Output of a DFT surrogate for materials that may not exist (not simulated directly).

Calculations on GaIn5 [Cmmm] with ML-r²SCAN yield a predicted VBM–CBM gap of 0.0 eV.
Calculations on C10H22O4SeSn2(1-10) [P-1] (from the bulk band edges) with ML-HSE yield an ionization energy of 5.9 eV.
With ML-r²SCAN, quasi-harmonic to first order, we obtain for VSc2CoN4 [P1] a direction-averaged linear expansion coefficient α_L(300 K) computed with the r2SCAN functional of 8 10⁻⁶/K.
With ML-r²SCAN, we obtain for Fe8Nb3La [P3m1] a predicted VBM–CBM gap of 0.0 eV.
With an ML model of the study of adsorption in HSE06+D4 (starting from r²SCAN's structures), we obtain for YHo5N4(0001) [P-3m1] an O adsorption energy (HSE06+D4) of -3.6 eV.
With ML-r²SCAN+rVV10, we obtain for Y12Tm2Fe4O3 [Cmmm] (remark: 4f levels left out) a predicted VBM–CBM gap of 0.0 eV.
Calculations on Sr2BaSi3O9 [P-1] with ML-r²SCAN yield a static dielectric constant κ of 9.
Calculations on iron(III) telluride(0001) [R-3c] with ML-r²SCAN yield a vacuum work function of 4.9 eV.